AgNiF6(2-21) surface in P-1, from the bulk band edges by ML-HSE06 → valence band maximum below the vacuum level 10.18 eV
B2H10CdCl4N2(100) surface in P21/c, from the bulk band edges by ML-HSE06 → valence band maximum below the vacuum level 8.12 eV
K4S3 in P21/c, (010) surface, from the bulk band edges by ML-r2SCAN+rVV10 → valence band maximum below the vacuum level 3.17 eV
RbSrTaSe4(100) surface in Pnma, from the bulk band edges by ML-r2SCAN+rVV10 → valence band maximum below the vacuum level 4.91 eV
SrMg2Sc2O6(100) surface in P21, from the bulk band edges by ML-HSE06 → valence band maximum below the vacuum level 5.81 eV
Ba3SiS5(110) surface in I4/mcm, from the bulk band edges by ML-HSE06 → valence band maximum below the vacuum level 5.10 eV
Sr2PdPtO6(3-2-12) surface in R-3, from the bulk band edges by ML-HSE06 → valence band maximum below the vacuum level 6.20 eV
Ba2SrTeO6(001) surface in I4/m, from the bulk band edges by ML-HSE06 → valence band maximum below the vacuum level 5.23 eV
Ca2Cu(AsO4)2(001) surface in C2/m, from the bulk band edges by ML-r2SCAN → valence band maximum below the vacuum level 6.95 eV
SrMg2FeH8 in P-3m1, (0001) surface, from the bulk band edges by ML-HSE06 → valence band maximum below the vacuum level 4.54 eV
Al5C3P(21-30) surface in P63mc, from the bulk band edges by ML-HSE06 → valence band maximum below the vacuum level 4.70 eV
FePa2S6 in P21/c, (100) surface, from the bulk band edges by ML-r2SCAN+rVV10 → valence band maximum below the vacuum level 5.50 eV